Estimates, from a fitted model

For each compound: ML-estimated index of refraction; ML-estimated shear modulus μ [GPa]; ML-estimated compression modulus [GPa]
AgY(MoO4)2 = 2.2, 31.1, 100
TlAg3PF9 = 1.5, 9.0, 36
Gd1.4Eu0.6O3 = 2.0, 60, 130
CoI3 (P63/m, No. 176) = 2.7, 7.7, 13
Te0.98Se0.02 = 5.0, 16.0, 19
Ag2CoS2O14H12 = 1.6, 11.6, 34
ZrCaSi5Hg12S25 = 2.6, 17.8, 43
CuMg2(NO4)2 (P-1, No. 2) = 1.7, 29.0, 47